These calculated values have been blurred a little, so none is exact

## monoclinic HfO2, nearest-neighbor pair of W replacing a Hf atom and S substituting for O
approximate HSE06 results
remark: a level of S_O–W_Hf may be missing
+4/+2 level relative to the VBM: 1.22 eV